Surrogate-model predictions

| compound | method | remark | interfacial work of separation [J m-2] |
|---|---|---|---|
| Fm-3m HoAs(100) on F-43m CuBr(111)A | ML-estimated r2SCAN+rVV10 | this method failed a lab check: work of separation | 0.88 |
| F-43m LiAlSi(100) on P63mc InN(11-20) | ML-estimated r2SCAN+rVV10 | - | 2.85 |
| Ce(001) on a V-terminated V3Si(111) (A15 structure) substrate | ML-estimated r2SCAN+rVV10 | this method has passed no lab check, and failed one on pairs that react | 3.21 |
| Sr3SiO(100)/Al2TiO5(010) stack | ML-estimated r2SCAN+rVV10 | - | 1.15 |
| TiIr3(100)/ZrIr3(110) stack | ML-estimated r2SCAN+rVV10 | - | 5.43 |
| Ba(110) on a SiC(10−10) (4H structure) substrate | ML-estimated r2SCAN+rVV10 | this method failed its lab check | 2.31 |
| TiAl(101) on a WO3(001) (monoclinic tungsten trioxide structure) substrate | ML-estimated r2SCAN+rVV10 | this method failed a lab check: a work of adhesion's change between two substrates | 2.29 |
| I4/mcm CoSn2(110) on Cmcm ZrGe2(021) | ML-estimated r2SCAN+rVV10 | - | 1.64 |
| Pm-3m PrB6(111) on Fm-3m K2SiF6(111) | ML-estimated r2SCAN+rVV10 | this method failed a lab check: work of separation | 0.42 |
| Pt(110)/hexagonal NbN(10-10) stack | ML-estimated r2SCAN+rVV10 | - | 3.08 |
| Pnma Ca2GeO4(100) on Pmn21 AgCd2GaS4(110) | ML-estimated r2SCAN+rVV10 | - | 0.65 |
| IrO2(100)/K3AuO(110) stack | ML-estimated r2SCAN+rVV10 | this method failed a lab check: work of separation | 1.3 |
| cubic NbN(100)/SmRh(100) stack | ML-estimated r2SCAN+rVV10 | - | 2.88 |
| Pbcn W2C(111) on P63/mmc Ta2AlC(0001) | ML-estimated r2SCAN+rVV10 | - | 4.91 |
| Pnma Sr3SiO(100) on Pnma ScAlO3(100) | ML-estimated r2SCAN+rVV10 | - | 1.2 |
| Tl(0001) on a V2C(110) (ζ-Fe2N structure) substrate | ML-estimated r2SCAN+rVV10 | this method has passed no lab check, and failed one on pairs that react | 1.98 |
| ZrN(100)/V3Si(100) stack | ML-estimated r2SCAN+rVV10 | - | 3.58 |
| Ru(10-11)/Mg2SiO4(100) stack | ML-estimated r2SCAN+rVV10 | this method failed a lab check: work of separation | 1.2 |
| Ti6O(0001)/TbZn(100) stack | ML-estimated r2SCAN+rVV10 | - | 3.41 |
| AuZn(110)/CuAl(11-2) stack | ML-estimated r2SCAN+rVV10 | - | 2.34 |
| Bi(01-12)/Ni3C(01-12) stack | ML-estimated r2SCAN+rVV10 | - | 2.49 |
| Pt(001) on an YAlO3(010) (orthorhombic perovskite structure) substrate | ML-estimated r2SCAN+rVV10 | this method failed a lab check: a work of adhesion's change between two substrates | 2.41 |
| Ag3Sn(001)/LuPO4(110) stack | ML-estimated r2SCAN+rVV10 | this method failed a lab check: work of separation | 0.43 |
| MoP(10-10)/HfSe3(001) stack | ML-estimated r2SCAN+rVV10 | this method failed a lab check: work of separation | 0.47 |